Output of a DFT surrogate for possibly hypothetical materials.

Q: What does ML-r2SCAN+rVV10 give for Im-3m W(110) on Fm-3m Fe(111), fit 4 (remark: this method failed a lab check)?
A: The work of separation is 5.7 J/m^2.

Task: estimate the ML-r2SCAN+rVV10 result for B1 LaBi(100) grown on monoclinic Ba$_{3}$As$_{14}$(001) (remark: this method failed a lab check).
Answer: work of separation 0.5 J/m^2